Approximate values: calculated results with some random noise added.

Here the complex binding energy (neutral defects, isolated defects minus complex) for substitutional phosphorus adjacent to substitutional gallium in diamond-cubic germanium is given by approximate HSE06 as about 0.6 eV.
Evaluating the complex binding energy (neutral defects, isolated defects minus complex) for substitutional silicon adjacent to substitutional gallium in α-germanium with approximate HSE06 gives -0.3 eV.
Approximate HSE06 predicts the complex binding energy (neutral defects, isolated defects minus complex) for an oxygen monovacancy adjacent to an arsenic dopant on a germanium site in tetragonal germanium oxide to be 1.53 eV.
In this work, the complex binding energy (neutral defects, isolated defects minus complex) for a lithium dopant on an aluminum site adjacent to a hafnium dopant on an aluminum site in wurtzite aluminium nitride at the approximate HSE06 level is about 4.7 eV.
If you need the complex binding energy (neutral defects, isolated defects minus complex) for an arsenic monovacancy adjacent to an oxygen dopant on an arsenic site in zinc-blende gallium(III) arsenide (remark: the host may rearrange around O_As–v_As(0); O_As–v_As can rearrange into a lower defect; v_As can rearrange into a lower defect), approximate HSE06 gives 1.6 eV.
Within the approximate HSE06 approximation, the complex binding energy (neutral defects, isolated defects minus complex) for an oxygen monovacancy adjacent to a hafnium dopant on an aluminum site in θ-aluminium oxide (C2/m, No. 12) takes the value about 0.95 eV.
Here the complex binding energy (neutral defects, isolated defects minus complex) for a fluorine dopant on a nitrogen site adjacent to an aluminum dopant on a gallium site in wurtzite gallium(III) nitride is given by approximate HSE06 as about -0.2 eV.
Based on approximate HSE06, the complex binding energy (neutral defects, isolated defects minus complex) for a silicon dopant on a gallium site adjacent to a lithium dopant on a gallium site in beta-gallia (C2/m, No. 12) is estimated at about 3.7 eV.
The complex binding energy (neutral defects, isolated defects minus complex) obtained with approximate HSE06 for interstitial hydrogen adjacent to an aluminum dopant on a zinc site in zinc-blende ZnSe (F-43m, No. 216) is about 2.8 eV.
